# Approximate values from a learned model

ML-r²SCAN gives the Zr<sub>5</sub>Ge<sub>3</sub>/BAs (110) metal-semiconductor junction an interface energy of 0.5 J/m².
ML-HSE predicts that the (10-14) surface of Rb4MnBr6 (R-3c) (from the bulk band edges) has an ionization potential of 5.9 eV.
ML-r²SCAN predicts that the Nb<sub>3</sub>Ir/GaN (000-1) metal-semiconductor junction has an interface energy of 1.1 J/m².
ML-r²SCAN predicts that a Se<sub>6</sub>Mg<sub>23</sub>(100) slab (Fm-3m) has an adsorption energy of H by r2SCAN of -0.5 eV.